Fe2BaO7 [P-1, No. 2]; ML-r2SCAN+U; predicted minimum direct band gap: 1.35 eV
HgLi2SiO4 [Pnma, No. 62]; ML-hybrid DFT (HSE06); predicted minimum direct band gap: 3.66 eV
Mg3TlCu3P2O10 [C2/c]; ML-hybrid DFT (HSE06); predicted minimum direct band gap: 3.05 eV
TaGaAgInO6 [P2_1, No. 4]; ML-DFT (r2SCAN); predicted minimum direct band gap: 2.55 eV
PaMn2Na3Se6 [C2/m, No. 12]; ML-hybrid DFT (HSE06); predicted minimum direct band gap: 2.27 eV
SrPbHf2O6 [Imm2]; ML-DFT (r2SCAN); predicted minimum direct band gap: 4.01 eV
PbHfO4 [I41/a]; ML-hybrid DFT (HSE06); predicted minimum direct band gap: 2.85 eV
sodium metavanadate (NaVO3) [R3c, No. 161]; ML-r2SCANh; predicted minimum direct band gap: 3.49 eV
Ba2Mn3V4O18 [P21/c]; ML-r2SCAN+U; predicted minimum direct band gap: 2.17 eV
NbGaSrO5 [C2/c, No. 15]; ML-DFT (r2SCAN); predicted minimum direct band gap: 3.61 eV
UMgCa2S6 [P2_1/c, No. 14]; ML-hybrid DFT (HSE06); predicted minimum direct band gap: 2.18 eV
Cs3Au3Sb2 [R-3m]; ML-r2SCAN+rVV10; predicted minimum direct band gap: 1.57 eV
K2BiInS4 [P-1]; ML-hybrid DFT (HSE06); predicted minimum direct band gap: 2.98 eV
VNpSr2O6 [P2_1/c, No. 14]; ML-hybrid DFT (HSE06); predicted minimum direct band gap: 1.98 eV
Zn3As2S8 [Cmmm, No. 65]; ML-hybrid DFT (HSE06); predicted minimum direct band gap: 2.06 eV
Mg4K8Si3Ge9O32 [P1, No. 1]; ML-hybrid DFT (HSE06); predicted minimum direct band gap: 5.29 eV
Cu3AsO4 [Pnnm, No. 58]; ML-r2SCAN+U; predicted minimum direct band gap: 0.46 eV
Li3Co2SbO6 [Fddd]; ML-DFT (r2SCAN); predicted minimum direct band gap: 1.69 eV
AsTeCl [Pnma, No. 62]; ML-hybrid DFT (HSE06); predicted minimum direct band gap: 1.62 eV
GaRaH5 [Pnma, No. 62]; ML-DFT (r2SCAN); predicted minimum direct band gap: 4.13 eV
Pt3Sr2O8 [C2/m, No. 12]; ML-hybrid DFT (HSE06); predicted minimum direct band gap: 2.96 eV
Al7ScO12 [R-3, No. 148]; ML-DFT (r2SCAN); predicted minimum direct band gap: 6.12 eV
KLiO [Pnma, No. 62]; ML-DFT (r2SCAN); predicted minimum direct band gap: 3.41 eV
AlSiS3 [R-3, No. 148]; ML-hybrid DFT (HSE06); predicted minimum direct band gap: 3.57 eV